Calculated results with some random noise added

3C-silicon carbide, complex formed by a Si-site vacancy and the H interstitial by approximate HSE06 (remark: v_Si–H_i can rearrange into a lower defect; v_Si can rearrange into a lower defect) => binding energy (positive if they attract) (Fermi level at the conduction band's bottom) 3.81 eV
θ-alumina (space group C2/m), vacancy-mediated In diffusion on the Al sublattice, triply negative by approximate r2SCAN => migration barrier (along [0 1 0]) 2.91 eV
hexagonal boron nitride, complex formed by a C-for-B substitution and a Si-for-B substitution by approximate HSE06 => binding energy (positive if they attract) (C_B(+1) + Si_B(+1) → C_B–Si_B(+2)) -1 eV
beta-Ga2O3 (space group C2/m), vacancy of Ga next to interstitial H by approximate HSE06 (remark: v_Ga–H_i can rearrange into a lower defect; the host may rearrange around v_Ga(-2); v_Ga can rearrange into a lower defect) => binding energy (positive if they attract) (v_Ga(-2) + H_i(+1) → v_Ga–H_i(-1)) 2.25 eV
wurtzite GaN (space group P63mc), Al on Ga's site next to Li on Ga's site by approximate HSE06 => binding energy (positive if they attract) (Fermi level at the valence band's top) 0.17 eV
monoclinic hafnium oxide (space group P21/c), complex formed by a N-for-O substitution and a Sc-for-Hf substitution by approximate HSE06 => transition level above valence band (+1/-2) 2.28 eV
HfZrO4 (space group Pc), N on O's site next to N on O's site, an ordered alloy by approximate HSE06 => transition level above valence band (+1/-2) 2.45 eV
monoclinic ZrO2 (space group P21/c), Ga on Zr's site next to a vacancy of O by approximate HSE06 => binding energy (positive if they attract) (between neutral defects) 4.08 eV